AlGe3N5 (No. 9) (at 300 K) was studied in ML-DFT-r2SCAN, where its lattice thermal conductivity κ_pure of isotopically pure material equals 70 W/(m K).